Estimates for ideal, clean interfaces

compound & theory & remark & work of separation [J/m²] \\
\hline
hexagonal Co(10$\bar{1}$1)/tetragonal CuAlS$_2$(101) junction & ML-predicted r2SCAN+rVV10 & this method failed a lab check: work of separation & 1.81 \\
monoclinic Ga$_2$Se$_3$(010)/cubic YNiSb(110) junction & ML-predicted r2SCAN+rVV10 & - & 1.46 \\